Q: What does ML-r²SCAN give for a (11-23)-oriented surface of Ca2Al2Ge2Te in No. 166?
A: The surface energy is 0.61 J/m^2.

Q: What does ML-r²SCAN give for IrCuLi in No. 194?
A: The E_form is -0.06 eV atom⁻¹.

Task: estimate the ML-r2SCAN+rVV10 with HSE06 band edges result for the cubic SrO(100)/tetragonal MgF2(110) interface.
Answer: valence band offset ΔEv (positive if lower in the substrate) 5.38 eV

Q: What does ML-r²SCAN give for the (Sr_Zr + Zr_Sr) defect complex in SrMg3ZrTi3O12 in No. 166 (charge: 0)?
A: The energy required to interchange two atoms on nearby lattice sites is 2.81 eV.

Q: What does ML-DD-r2SCANH with spin-orbit coupling give for AlInPoTe in P4mm?
A: The estimated band-gap energy is 0.59 eV.

Task: estimate the ML-r²SCAN result for Ba2Pt6BSb in No. 166.
Answer: E_form -0.70 eV atom⁻¹

Task: estimate the ML-r2SCAN+U+rVV10 result for MgSnCl2F2 in No. 1.
Answer: CBM effective mass 0.85 m_0

Task: estimate the ML-r2SCAN+rVV10 with HSE06 band edges result for P-4m2 HgCdTe2(001) [zincblende (100)] on Fm-3m MgO(100).
Answer: valence band offset ΔEv (positive if lower in the substrate) 1.60 eV

Task: estimate the ML-r2SCAN+U result for a (12-1)-oriented surface of ZnHgCrF7 in No. 14.
Answer: E_vac − E_VBM 7.63 eV

Task: estimate the ML-r²SCAN result for Ta3Mn3O in No. 227.
Answer: G-modulus 122 GPa

Q: What does ML-r2SCAN+rVV10 give for face-centered cubic Pt(110) deposited on hexagonal TiSe(10-10) (remark: this method failed a lab check)?
A: The W_sep is 3.21 J/m^2.

Task: estimate the ML-r2SCAN+rVV10 result for LuS2O6·6H2O in No. 2 (remark: without LO-TO splitting).
Answer: maximum zone-center phonon frequency (no LO-TO splitting) 3775 1/cm

Task: estimate the ML-r²SCAN result for Y3Sn4RhSe in No. 139.
Answer: plasma energy 3.39 eV

Task: estimate the ML-r2SCAN+rVV10 result for a neutral phosphorus-site vacancy (V_P) in Hf2ZrFe4SbP3 in No. 186 (under phosphorus-rich conditions).
Answer: energy of formation 3.91 eV

Task: estimate the ML-r2SCAN+rVV10 result for Rb2Li2CdSb2Cl12 in No. 139.
Answer: G-modulus 10.1 GPa

Task: estimate the ML-r²SCAN result for InPt on amorphous Al2O3 with 2 O/nm² between them (remark: a learned potential made the glass).
Answer: unrelaxed W_sep 1.91 J/m^2